Surrogate-model predictions

hexagonal Tc(0001) with a cubic Ir₂P(100) overlayer by ML-estimated r2SCAN+rVV10 -> ideal work of separation 5.69 J/m2
Fm-3m AcH2(111) on P42/mnm Ti2N(210) by ML-estimated r2SCAN+rVV10 -> ideal work of separation 1.78 J/m2
cubic LaMg₃(111) with a tetragonal CoPt(101) overlayer by ML-estimated r2SCAN+rVV10 -> ideal work of separation 3.35 J/m2
Pnma K2SO4(001) on Pnma NaMgF3(001) by ML-estimated r2SCAN+rVV10 -> ideal work of separation 0.32 J/m2
rhombohedral MoS₂(0001) with a cubic ThRh₃(111) overlayer by ML-estimated r2SCAN+rVV10 (remark: this method failed a lab check: work of separation) -> ideal work of separation 1.47 J/m2
Sr(111)/TaN(112̄0) (ε-TaN structure) interface by ML-estimated r2SCAN+rVV10 (remark: this method has passed no lab check, and failed one on pairs that react) -> ideal work of separation 1.94 J/m2
tetragonal Nb₃B₂(100) with a hexagonal MnSb(101̄1) overlayer by ML-estimated r2SCAN+rVV10 -> ideal work of separation 3.32 J/m2
CuAu(101)/SiO₂(101) (α-cristobalite structure) interface by ML-estimated r2SCAN+rVV10 (remark: this method failed a lab check: a work of adhesion's change between two substrates) -> ideal work of separation 0.4 J/m2